O6PdV2 (space group C2/c) / ML-r2SCAN+U / vibrational free energy (1000 K): -213 meV/atom
BaLuSi2O5 (space group P1) / ML-r2SCAN+U / vibrational free energy (1000 K): -222 meV/atom
AgCuO4Zn2 (space group P4/mmm) / ML-r2SCAN meta-GGA / vibrational free energy (1000 K): -274 meV/atom
ordered K1.5Li0.5MgCl4 (space group P1) / ML-r2SCAN+rVV10 / vibrational free energy (1000 K): -428 meV/atom
Ge9S16Te4 (space group I-4) / ML-r2SCAN+rVV10 / vibrational free energy (1000 K): -368 meV/atom
6H-Ba3HoO9Ru2 / ML-r2SCAN meta-GGA / vibrational free energy (1000 K): -284 meV/atom
SrCaMgSbP (space group Cmc21) / ML-r2SCAN+rVV10 / vibrational free energy (1000 K): -399 meV/atom
C4H5LiO6 (space group P21) / ML-r2SCAN+rVV10 / vibrational free energy (1000 K): 5 meV/atom
Cr2Ge5Tm2ZnZr5 (space group Pnma) / ML-r2SCAN meta-GGA / vibrational free energy (1000 K): -392 meV/atom
Ba2O6RaSe (space group Fm-3m) / ML-r2SCAN meta-GGA / vibrational free energy (1000 K): -297 meV/atom
AlIn2Sb3 (space group I-4m2) / ML-r2SCAN+rVV10 / vibrational free energy (1000 K): -462 meV/atom
BaNb4O6 (space group P4/mmm) / ML-r2SCAN meta-GGA / vibrational free energy (1000 K): -240 meV/atom
Ba10Li2O30Sb6Xe (space group P21/c) / ML-r2SCAN meta-GGA / vibrational free energy (1000 K): -276 meV/atom
RbAg2P3S6 (space group C2) / ML-r2SCAN+rVV10 / vibrational free energy (1000 K): -390 meV/atom
CaCl8Zn3 (space group R-3m) / ML-r2SCAN+U+rVV10 / vibrational free energy (1000 K): -408 meV/atom
Ca9O2Y3 (space group C2/m) / ML-r2SCAN meta-GGA / vibrational free energy (1000 K): -414 meV/atom
InLa3O9Te (space group Pc) / ML-r2SCAN meta-GGA / vibrational free energy (1000 K): -257 meV/atom
LiGeS (space group R-3m) / ML-r2SCAN+rVV10 / vibrational free energy (1000 K): -320 meV/atom
C2FeU (space group P63mc) / ML-r2SCAN meta-GGA / vibrational free energy (1000 K): -239 meV/atom
ClCs2I5Th (space group I4mm) / ML-r2SCAN+rVV10 / vibrational free energy (1000 K): -640 meV/atom
IrSe4SiSn2 (space group I-42m) / ML-r2SCAN meta-GGA / vibrational free energy (1000 K): -454 meV/atom
AuLaO3 (space group P21/m) / ML-r2SCAN meta-GGA / vibrational free energy (1000 K): -265 meV/atom
RbSiTe2 (space group Fmm2) / ML-r2SCAN meta-GGA / vibrational free energy (1000 K): -523 meV/atom
Bi3GdO12Y4 (space group R32) / ML-r2SCAN meta-GGA / vibrational free energy (1000 K): -290 meV/atom
Ge2B2O7 (space group P21/c) / ML-r2SCAN meta-GGA / vibrational free energy (1000 K): -123 meV/atom
BCrS3 (space group Pnma) / ML-r2SCAN meta-GGA / vibrational free energy (1000 K): -221 meV/atom
MgRh2Se4 (space group Fd-3m) / ML-r2SCAN meta-GGA / vibrational free energy (1000 K): -362 meV/atom
As6NiO24Ti4 (space group P1) / ML-r2SCAN meta-GGA / vibrational free energy (1000 K): -189 meV/atom
Cr2MoO6 (space group Pbcn) / ML-r2SCAN+U / vibrational free energy (1000 K): -159 meV/atom
F6NbV (space group P-1) / ML-r2SCAN+U / vibrational free energy (1000 K): -289 meV/atom
Sc5SiS4 (space group I4/m) / ML-r2SCAN meta-GGA / vibrational free energy (1000 K): -301 meV/atom
CsSe4SiSm (space group P212121) / ML-r2SCAN+rVV10 / vibrational free energy (1000 K): -459 meV/atom